Estimates, from a fitted model

For each compound: ML-estimated Debye temperature [K]; ML-estimated bulk modulus B [GPa]
Ru2Ta is 340 285
LaFePO0.98F0.02 is 360 98
Pt2Co2La (I4/mmm, #139) is 240 134
BiAuAs is 170 83
Er2GeO3 is 330 126
PdTmGe is 270 119
TiTaTe4 (P-3m1, #164) is 180 36.8
Bi5Ga4Ba5 (P4nc, #104) is 150 34.2
B0.95N0.05I is 160 16.4
Ba0.2125Tm0.6375Ir4As12 is 310 140
Ce12SbPt7 is 170 67
Cu2SeO3 (Cc, #9) is 260 47.4
NiCoCrAlMn (Fm-3m, #225) is 440 147
Hf3Sn2 (P4/mbm) is 260 115
Ni2Fe4Sm2O11 is 480 168
HoSi6Ag6H5F23 is 210 24.9